Surrogate-model predictions

Compound	Space group	Case	Functional	Migration barrier [eV]
InGaAs2	P-4m2	Ti migration by the interstitial mechanism, ordered zinc-blende, charge +1	ML-r²SCAN	0.92
zinc-blende ZnSe	-	interstitial C (C_{i}) diffusion, q = 0	ML-HSE06	1.11
zinc-blende BAs	-	interstitial Ru (Ru_{i}) diffusion, q = 0	estimated HSE06	1.85
Si2N2O	Cmc21	I migration by the interstitial mechanism, orthorhombic, charge +1	ML-estimated r²SCAN	0.63
hexagonal La2O3	-	interstitial P (P_{i}) diffusion, q = +1	ML-predicted r²SCAN	1.33
monoclinic ZrO2	-	diffusion of O-site Ga via O vacancies, q = +1	surrogate HSE06	2.8
bixbyite Y2O3	-	interstitial N (N_{i}) diffusion, q = -1	ML-predicted HSE06	1.57
orthorhombic YF3	-	interstitial Sb (Sb_{i}) diffusion, q = +3	ML-predicted r²SCAN	1.6
zircon-type ZrSiO4	-	interstitial vanadium diffusion, q = +3	ML-predicted r²SCAN	0.55
zinc-blende ZnS	-	interstitial Be (Be_{i}) diffusion, q = +2	ML-estimated r²SCAN	0.82
SiC	P63mc	Au migration by the vacancy mechanism, 4H, on Si's site, paired with a vacancy of Si, charge +1	estimated r²SCAN	4.16
rock-salt ZrN	-	diffusion of Zr-site Cl via Zr vacancies	ML-r²SCAN	3.2
rock-salt TaC	-	diffusion of C-site Se via C vacancies	estimated r²SCAN	4.16
wurtzite ZnO	-	diffusion of Zn-site Mo via Zn vacancies, q = +2	ML-predicted r²SCAN	2.02
wurtzite GaN	-	diffusion of Ga-site Ni via Ga vacancies, q = -4	surrogate r²SCAN	2.02
β-Ga2O3	-	interstitial Se (Se_{i}) diffusion, q = 0	ML-r²SCAN	0.41
rhombohedral YOF	-	interstitial W (W_{i}) diffusion, q = +3	surrogate r²SCAN	1.94
bixbyite In2O3	-	interstitial Sn (Sn_{i}) diffusion, q = +2	ML-HSE06	1.31
polar orthorhombic HfO2	-	diffusion of O-site Si via O vacancies, q = 0	ML-estimated r²SCAN	2.28
anatase TiO2	-	interstitial As (As_{i}) diffusion, q = +3	ML-HSE06	1.42
fluorite-type CaF2	-	diffusion of Ca-site B via Ca vacancies, q = -1	ML-predicted r²SCAN	1.49
fcc Ag	-	diffusion of Ag-site Nb via Ag vacancies	ML-predicted r²SCAN	0.64
CdTe	F-43m	O migration by the vacancy mechanism, zinc-blende, on Te's site, paired with a vacancy of Te, charge +1	estimated HSE06	1.73
garnet Y3Al5O12	-	interstitial Zr (Zr_{i}) diffusion, q = +4	ML-predicted r²SCAN	1.62
C	Fd-3m	Fe migration by the vacancy mechanism, diamond-cubic, on C's site, paired with a vacancy of C, charge -1	ML-r²SCAN	7.16
diamond-cubic Si	-	diffusion of Si-site Cu via Si vacancies, q = +1	ML-predicted HSE06	1.1
α-quartz SiO2	-	interstitial Cr (Cr_{i}) diffusion, q = +1	ML-HSE06	0.35
ordered ferroelectric HfZrO4	-	interstitial Cu (Cu_{i}) diffusion, q = +1	ML-estimated HSE06	1.18
WSe2	P63/mmc	Ti migration by the interstitial mechanism, bulk 2H, charge 0	ML-r²SCAN	1.5
rutile SnO2	-	interstitial Ge (Ge_{i}) diffusion, q = 0	ML-predicted HSE06	0.57
zinc-blende AlAs	-	diffusion of As-site Si via As vacancies, q = 0	ML-r²SCAN	2.58
rhombohedral LaAlO3	-	interstitial Lu (Lu_{i}) diffusion, q = +3	ML-predicted r²SCAN	1.99